Estimated by a model fitted to DFT

α-Al₂O₃, C(Al)-Br(O) associate by ML-estimated HSE06 (remark: shallow levels aren't counted) → E_CBM - E(3+/2+) 7.8 eV